This document contains no calculations or measurements, only machine-learned estimates of what each named method would give. Some random noise has been added.

The defect binding energy (pair and separate parts all uncharged, positive means bound) that estimated HSE06 assigns to one Ru atom in an interstitial position directly beside P on the B sublattice in zinc-blende BAs is 1.3 eV.
Using estimated HSE06, we find that the binding energy (drop in energy from two distant neutral defects to one neutral pair) for anatase TiO2 containing interstitial Cu and the Cl-on-O substitution as nearest neighbours is -0.3 eV.
Going by estimated HSE06, the pair dissociation energy (energy needed to split the neutral pair into isolated neutral defects) for the first-neighbour pair formed by an extra Cr atom between lattice sites and Co at an interstitial site in HfZrO4 should be 0.8 eV.
For the pairwise binding energy of the first-neighbour pair formed by an empty B lattice site and one W atom in an interstitial position in zinc-blende BAs (remark: all defects neutral), estimated HSE06 yields 3.67 eV.
Here the neutral complex binding energy for monolayer MoTe2 containing a single Pt adatom and an adsorbed Ti atom as nearest neighbours is given by estimated HSE06 as 2.90 eV.
For N substituting for Se directly beside Sr substituting for W in monolayer WSe2 (remark: all defects neutral), the estimated HSE06 pair binding energy is 0.9 eV.
Property: complex binding energy (sum of the two neutral formation energies minus that of the neutral pair); system: the Mo vacancy with C occupying one Mo site as its nearest neighbour in bulk 2H-MoS2; estimated HSE06 value: about 1.7 eV.
The estimated HSE06 data give the binding energy (neutral pair relative to its separate neutral parts, positive if bound) for the nearest-neighbour configuration of a single Cl interstitial and the Be-on-In substitution in InP (F-43m) as 1.16 eV.
Entry for a pair of adjacent defects in CaF2 (Fm-3m) comprising the As_F substitutional defect and an extra Hf atom between lattice sites: estimated HSE06 binding energy (neutral pair relative to its separate neutral parts, positive if bound) = 6.7 eV.
The estimated HSE06 number for the neutral binding energy (referenced to the two isolated neutral defects, positive if pairing is favoured) of a defect pair in zinc-blende ZnS with an interstitial Sc atom next to the Ni_i defect is 1.3 eV.
With the estimated HSE06 functional, the binding energy (separated minus paired, all defects neutral) for GaP with the Cr interstitial sitting right next to one Al atom in an interstitial position works out to 1.0 eV.
For one C atom in place of a host Si atom as a nearest neighbour of an interstitial Al atom in HfSiO4 (I41/amd), the complex binding energy (sum of the two neutral formation energies minus that of the neutral pair) at the estimated HSE06 level of theory is 2.3 eV.
Here the neutral binding energy (referenced to the two isolated neutral defects, positive if pairing is favoured) for Cr occupying one La site and a vacancy on the O sublattice on neighbouring sites in LaAlO3 is given by estimated HSE06 as 0.99 eV.
The pair dissociation energy (energy needed to split the neutral pair into isolated neutral defects) obtained with estimated HSE06 for the W adatom in the first coordination shell of one In atom in place of a host Mo atom in monolayer MoS2 is 2.1 eV.
Within estimated HSE06, the neutral binding energy (referenced to the two isolated neutral defects, positive if pairing is favoured) for an empty O lattice site and Si at a site normally held by O in adjacent positions in the SnO lattice comes to 1.2 eV.
For a system consisting of a complex of one Mn atom in place of a host Mg atom and an interstitial Ti atom at nearest-neighbour separation in MgO (Fm-3m), the estimated HSE06 neutral binding energy (referenced to the two isolated neutral defects, positive if pairing is favoured) is 6.10 eV.
